Read every value below as a machine-learned estimate of what the stated method would give, not as a calculation or measurement. Some random noise has been added.

ML-estimated DFT-HSE06 | a vacancy with one Te and three Ga on neighbouring lattice sites in diamond-cubic Ge (Fd-3m) (remark: all defects neutral) | total cluster binding energy | 4.0 eV
For the pairing energy (neutral defects, isolated defects minus complex) of the Br$_{Ge}$-Cr$_{Si}$ complex in zinc blende SiGe (alloy with ordered site occupancy), ML-estimated DFT-HSE06 yields about 2.25 eV.
Property: binding energy (positive if they attract) (between neutral defects); system: Ta on Ge's site next to interstitial Zr in diamond-cubic Ge (Fd-3m); ML-estimated DFT-HSE06 value: about 1.8 eV.
Going by ML-estimated DFT-HSE06, the binding energy (positive if they attract) (between neutral defects) for a B–Co defect pair (B_Ge–Co_i) in zinc blende SiGe (#216, ordered arrangement of the alloy atoms) should be about 1.3 eV.
